crystal, symmetry, functional, result
Ti6NiAs2, P-62m, ML-r²SCAN, plasma frequency 2.8 eV
Y5IrSn3 intermetallic, #62, ML-r²SCAN, plasma frequency 1.6 eV
Y2Hf4V8CoRh4, C2/m, ML-r²SCAN, plasma frequency 2.2 eV
Ba5Al4Ir, P4/mmm, ML-r²SCAN, plasma frequency 3.4 eV
Th2Ga3CoSn3 intermetallic, #164, ML-r²SCAN, plasma frequency 3.4 eV
Co2Pt3 intermetallic, #139, ML-r²SCAN, plasma frequency 6.6 eV
Ti2Ag2SnPd intermetallic, #50, ML-r²SCAN, plasma frequency 2.5 eV
Sc4Mg5Ni2, P2/m, ML-r²SCAN, plasma frequency 3.3 eV
Sc5AlTe2 (scandium aluminum telluride), #140, ML-r²SCAN, plasma frequency 2.0 eV
Hf12AgMg3 intermetallic, #123, ML-r²SCAN, plasma frequency 2.6 eV
Zr2Ir3Si4 (zirconium iridium silicide), #64, ML-r²SCAN, plasma frequency 2.9 eV
YNi2AsN, #63, ML-r²SCAN, plasma frequency 3.3 eV
Ra4Pt2Se (radium platinum selenide), #166, ML-r²SCAN+rVV10, plasma frequency 1.9 eV
La3Ta2Zn6Rh6Au6, #123, "ML-r²SCAN, from the Fermi surface", mean plasma frequency 3.2 eV
ZrPtZn2 intermetallic, #63, ML-r²SCAN, plasma frequency 4.0 eV
La4BiAs3 (lanthanum bismuth arsenide), #47, ML-r²SCAN+rVV10, plasma frequency 0.5 eV
Zr10Ga3Fe2Sn3 intermetallic, #25, ML-r²SCAN, plasma frequency 2.1 eV
HfRhAl intermetallic, #190, ML-r²SCAN, plasma frequency 2.4 eV
FPtIn, #189, ML-r²SCAN, plasma frequency 3.0 eV
NbFe4Al3 intermetallic, #139, ML-r²SCAN, plasma frequency 2.3 eV
PrUTe6 (praseodymium uranium telluride), #38, ML-r²SCAN+rVV10, plasma frequency 4.9 eV
YMg2Zn2Au intermetallic, #4, ML-r²SCAN, plasma frequency 4.0 eV
LaThCo2Re3Sn4Os, #38, ML-r²SCAN, plasma frequency 1.9 eV
Sc3MoB7, Cmcm, ML-r²SCAN, plasma frequency 1.8 eV